Rough figures, taken from calculations and perturbed at random

Crystal	Symmetry	Case	Functional	Remark	Result
monoclinic HfO2	-	Li atom at an interstitial site beside Ti at a Hf site	approximate HSE06	-	binding energy for Ti_Hf(0) + Li_i(+1) → Ti_Hf–Li_i(+1) 0.3 eV
SiC	P63mc	migration of interstitial Pt, 4H, charge +2	approximate r2SCAN	-	hopping barrier for long-range diffusion (within the (0 0 1) plane) 2.22 eV
α-Al2O3	-	La_Al-V_O complex	approximate HSE06	a lower state of La_Al–v_O(+3) may be missing	thermodynamic +3/+2 level above the valence band 0.08 eV
anatase TiO2	-	complex of substitutional Mg on the Ti sublattice and an Y atom occupying a Ti site	approximate HSE06	-	stabilization energy of the pair in Mg_Ti(-2) + Y_Ti(-1) → Mg_Ti–Y_Ti(-3) -0.5 eV
GaN	P63mc	mobile interstitial Ag with charge +1, wurtzite	approximate HSE06	-	rate-limiting migration barrier (within the (0 0 1) plane) 0.23 eV
diamond cubic Si	Fd-3m	C interstitial paired with interstitial H	approximate HSE06	-	(0/-1) level measured from the valence band maximum 0.96 eV
wurtzite AlN	-	S interstitial in charge state -2	approximate r2SCAN	r2SCAN's barrier changed by +0.35 eV from the smaller supercell to the larger, so it may not be converged in the cell's size	energy barrier for diffusion (excluding formation) (within the (0 0 1) plane) 1.21 eV
cubic GaAs	-	extra, interstitial hydrogen atom beside a magnesium atom occupying a gallium site	approximate HSE06	-	complex binding energy for total charge 0 0.78 eV
β-Ga2O3	-	nearest-neighbor pair of Fe replacing a Ga atom and a C atom occupying an O site	approximate HSE06	-	binding energy (positive if they attract) (C_O(+3) + Fe_Ga(0) → C_O–Fe_Ga(+3)) 0.87 eV
HfZrO4	Pc	Si atom occupying a Hf site beside Mg substituting for Hf, an ordered alloy	approximate HSE06	some electrons of Mg_Hf–Si_Hf(-4) may be the host's own; Mg_Hf–Si_Hf(-4) may not be converged	ε(-2/-4) referenced to the valence band edge 5.61 eV
germanium	-	Ga on Ge's site next to interstitial F	approximate HSE06	-	binding energy (Fermi level at the conduction band's bottom) -0.3 eV
alpha-quartz SiO2	P3221	C substituting for O paired with the F interstitial at nearest-neighbour distance	approximate HSE06	C_O–F_i can rearrange into a lower defect	energy of the 0/-1 transition above the valence band top 5.75 eV